Surrogate-model predictions

At the estimated r2SCAN level, the +1 state of Br(i) in fluorite CaF2 shows a migration barrier of 1.11 eV.
According to ML-estimated HSE06, the K_Si-C_i pair in alpha-quartz SiO2 in P3221 (remark: shallow levels aren't counted) has a +1/0 charge-state transition energy above the VBM of 2.87 eV.